Estimates, from a fitted model

Each compound, then its ML-estimated θ_D [K]
Sr3La2(GeO4)3, 414
orthorhombic Co<sub>3</sub>Sb<sub>14</sub> (Fddd), 247
Ce<sub>0.2</sub>La<sub>0.8</sub>Fe<sub>4</sub>As<sub>12</sub>, 423
Hf0.2Zr1.8As2O9, 442
WRhO, 356
Sn<sub>4</sub>Ir<sub>2</sub>S, 241
V0.8Nb0.2, 328
La<sub>2</sub>Au<sub>7</sub>, 156